These calculated values have been blurred a little, so none is exact.

For reference, the approximate DFT-HSE06 complex binding energy (energy cost of separating the pair) for E_F = E_v + E_g/2 for the Lu–Cu complex (Lu_Hf–Cu_i) in baddeleyite-type HfO2 is about 0.55 eV.
The table lists the approximate DFT-r2SCAN complex binding energy (energy cost of separating the pair) for B_Si^1- + C_Si^0 ⇌ (B_Si–C_Si)^1- for B on Si's site next to C on Si's site in β-Si3N4 (P63/m) as 0.21 eV.
What does approximate DFT-HSE06 give for the complex binding energy (energy cost of separating the pair) for Sr_La^0 + Sr_La^1+ ⇌ (Sr_La–Sr_La)^1+ of Sr on La's site next to Sr on La's site in rhombohedral LaAlO3 (R-3c) (remark: the host may rearrange around Sr_La–Sr_La(+1))? 0.3 eV.
For the Al–vacancy complex (Al_Y–V_Y) in bixbyite Y2O3 (remark: the host may rearrange around Al_Y–v_Y(0)), the complex binding energy (energy cost of separating the pair) for Al_Y^0 + V_Y^0 ⇌ (Al_Y–V_Y)^0 at the approximate DFT-r2SCAN level of theory is about 1.16 eV.
For the Al–vacancy complex (Al_Hf–V_O) in monoclinic HfO2 (remark: the host may rearrange around Al_Hf(+1)), the approximate DFT-HSE06 complex binding energy (energy cost of separating the pair) for Fermi level at the host's own trapped hole's level is about 0.65 eV.
Evaluating the complex binding energy (energy cost of separating the pair) for F_O^1+ + Sr_Hf^0 ⇌ (F_O–Sr_Hf)^1+ for the F–Sr complex (F_O–Sr_Hf) in HfO2 (Pca21) (remark: the host may rearrange around F_O–Sr_Hf(+1)) with approximate DFT-HSE06 gives about 0.72 eV.
Here the complex binding energy (energy cost of separating the pair) for Fermi level at the host's own trapped hole's level for the C–F complex (C_O–F_O) in HfO2 (Pca21) (remark: the host may rearrange around C_O–F_O(+7); C_O–F_O(+7) may not be converged; the host may rearrange around C_O(+6); C_O(+6) may not be converged) is given by approximate DFT-HSE06 as about -1.43 eV.
[approximate PBE0] The complex binding energy (energy cost of separating the pair) for Ca_Al^1- + Ga_Al^2- ⇌ (Ca_Al–Ga_Al)^3- for the Ca–Ga complex (Ca_Al–Ga_Al) in sapphire (Al2O3) (remark: some electrons of Ca_Al–Ga_Al(-3) may be the host's own; some electrons of Ga_Al(-2) may be the host's own) is about -0.6 eV.
Our approximate DFT-r2SCAN estimate of the complex binding energy (energy cost of separating the pair) for Lu_Hf^1- + Cu_i^1- ⇌ (Lu_Hf–Cu_i)^2- for the Lu–Cu complex (Lu_Hf–Cu_i) in monoclinic HfO2 is about 0.40 eV.
The approximate DFT-HSE06 prediction for the complex binding energy (energy cost of separating the pair) for Cl_O^1- + Ge_Al^1- ⇌ (Cl_O–Ge_Al)^2- of Cl on O's site next to Ge on Al's site in alpha-Al2O3 (R-3c) (remark: the host may rearrange around Cl_O(-1)) is 1.88 eV.
Note on the Al–vacancy complex (Al_Ga–V_Ga) in β-Ga2O3 (remark: Al_Ga–v_Ga can rearrange into a lower defect; v_Ga can rearrange into a lower defect): complex binding energy (energy cost of separating the pair) for n-type limit, E_F = E_c with approximate DFT-HSE06 is about -0.05 eV.
If approximate DFT-HSE06 is used for the Al–Mg complex (Al_C–Mg_C) in diamond (C), the resulting complex binding energy (energy cost of separating the pair) for Al_C^1- + Mg_C^0 ⇌ (Al_C–Mg_C)^1- is about 3.7 eV.
